AlTl on amorphous Al2O3 with 2 O/nm² between them
functional: ML-DFT-r2SCAN
remark: a learned potential made the glass; this method failed a lab check
effective workfunction Φ_eff: 3.74 eV

ReSi on amorphous HfO2
functional: ML-DFT-r2SCAN
remark: a learned potential made the glass; this method failed a lab check
effective workfunction Φ_eff: 3.94 eV

Lu on amorphous ZrO2
functional: ML-DFT-r2SCAN
remark: a learned potential made the glass; this method failed a lab check
effective workfunction Φ_eff: 3.60 eV

AuW on amorphous Al2O3
functional: ML-DFT-r2SCAN
remark: a learned potential made the glass; this method failed a lab check
effective workfunction Φ_eff: 4.56 eV

HfMg on amorphous HfO2
functional: ML-DFT-r2SCAN
remark: a learned potential made the glass; this method failed a lab check
effective workfunction Φ_eff: 3.33 eV

crystalline TaWN2 on amorphous HfSiO4 with 4.5 O/nm² between them
functional: ML-DFT-r2SCAN
remark: a learned potential made the glass; this method failed a lab check
effective workfunction Φ_eff: 5.03 eV

LaTc on amorphous SiO2
functional: ML-DFT-r2SCAN
remark: a learned potential made the glass; this method failed a lab check
effective workfunction Φ_eff: 3.03 eV

ZrN on amorphous SiO2
functional: ML-DFT-r2SCAN
remark: a learned potential made the glass; this method failed a lab check
effective workfunction Φ_eff: 3.33 eV

AlIr on amorphous ZrO2, with 4.5 O/nm² at the interface
functional: ML-DFT-r2SCAN
remark: a learned potential made the glass; this method failed a lab check
effective workfunction Φ_eff: 4.36 eV

TiSi on amorphous Al2O3, with 2 O/nm² at the interface
functional: ML-DFT-r2SCAN
remark: a learned potential made the glass; this method failed a lab check
effective workfunction Φ_eff: 4.07 eV

Zn3V on amorphous Al2O3
functional: ML-DFT-r2SCAN
remark: a learned potential made the glass; this method failed a lab check
effective workfunction Φ_eff: 3.88 eV

CoLa on amorphous ZrO2
functional: ML-DFT-r2SCAN
remark: a learned potential made the glass; this method failed a lab check
effective workfunction Φ_eff: 3.55 eV

TlAg on amorphous Al2O3
functional: ML-DFT-r2SCAN
remark: a learned potential made the glass; this method failed a lab check
effective workfunction Φ_eff: 3.83 eV

crystalline Pd3Hf on amorphous Al2O3, with 2 O/nm² at the interface
functional: ML-DFT-r2SCAN
remark: a learned potential made the glass; this method failed a lab check
effective workfunction Φ_eff: 4.51 eV

largely disordered La3Nb on amorphous ZrO2, with 2 O/nm² at the interface
functional: ML-DFT-r2SCAN
remark: a learned potential made the glass; this method failed a lab check
effective workfunction Φ_eff: 3.45 eV

crystalline W3TlC4 on amorphous ZrO2
functional: ML-DFT-r2SCAN
remark: a learned potential made the glass; this method failed a lab check
effective workfunction Φ_eff: 4.22 eV

Ni3Mo on amorphous ZrO2, with 2 O/nm² at the interface
functional: ML-DFT-r2SCAN
remark: a learned potential made the glass; this method failed a lab check
effective workfunction Φ_eff: 4.47 eV

HfMo on amorphous HfSiO4
functional: ML-DFT-r2SCAN
remark: a learned potential made the glass; this method failed a lab check
effective workfunction Φ_eff: 3.97 eV

crystalline MoOs on amorphous Al2O3
functional: ML-DFT-r2SCAN
remark: a learned potential made the glass; this method failed a lab check
effective workfunction Φ_eff: 4.56 eV

largely disordered PtY on amorphous HfO2
functional: ML-DFT-r2SCAN
remark: a learned potential made the glass; this method failed a lab check
effective workfunction Φ_eff: 3.47 eV

La3Cd on amorphous ZrO2
functional: ML-DFT-r2SCAN
remark: a learned potential made the glass; this method failed a lab check
effective workfunction Φ_eff: 3.58 eV

Be3W on amorphous HfO2, with 2 O/nm² at the interface
functional: ML-DFT-r2SCAN
remark: a learned potential made the glass; this method failed a lab check
effective workfunction Φ_eff: 3.78 eV

crystalline Pd3Zr on amorphous ZrO2 with 7 O/nm² between them
functional: ML-DFT-r2SCAN
remark: a learned potential made the glass; this method failed a lab check
effective workfunction Φ_eff: 4.60 eV

Zr3W on amorphous Al2O3
functional: ML-DFT-r2SCAN
remark: a learned potential made the glass; this method failed a lab check
effective workfunction Φ_eff: 3.66 eV